Predictions of a model fitted to DFT:

Calculations on CdZnMnF₆ [#149] with ML-r2SCAN+U yield a F_vib(600 K) of -107 meV/atom. With ML-r²SCAN, we obtain for Mo₂K₂O₇ [#64] a F_vib(600 K) of -78 meV/atom. With ML-r2SCAN+rVV10, we obtain for Sr6Bi3P [P21/c] a F_vib(600 K) of -247 meV/atom. Calculations on YRb₂CsO₃ [#164] with ML-r2SCAN+rVV10 yield a F_vib(600 K) of -165 meV/atom.